formula, symmetry, functional, refractive index nc at 589 nm
Mg₂NiCl₆, P6̄m2, ML-r2SCAN+U shifted to the HSE06 gap, 1.76